Machine-learning estimates, not calculations

With ML-predicted HSE06, we obtain for Sr on B's site next to interstitial Na in BN in F-43m a complex binding energy for Fermi level at the conduction band minimum (energy released on pairing) of 1.37 eV.
Calculations on the Lu$_{Hf}$-Si$_{Hf}$ complex in hafnium dioxide in Pca2$_1$ with ML-predicted HSE06 yield a complex binding energy for (Lu$_{Hf}$–Si$_{Hf}$)$^{0}$ formed from Lu$_{Hf}^{-1}$ + Si$_{Hf}^{+1}$ (energy released on pairing) of 0.39 eV.
With ML-estimated HSE06, we obtain for the Si$_{Ge}$-Cl$_{i}$ complex in diamond-cubic germanium in Fd$\bar{3}$m a complex binding energy for (Si$_{Ge}$–Cl$_{i}$)$^{0}$ formed from Si$_{Ge}^{0}$ + Cl$_{i}^{0}$ (energy released on pairing) of 0.22 eV.
With surrogate HSE06, we obtain for the Re$_{W}$-Si$_{W}$ complex in 2H-tungsten disulphide in P6$_3$/mmc a complex binding energy for (Re$_{W}$–Si$_{W}$)$^{-1}$ formed from Re$_{W}^{+1}$ + Si$_{W}^{-2}$ (energy released on pairing) of 0.96 eV.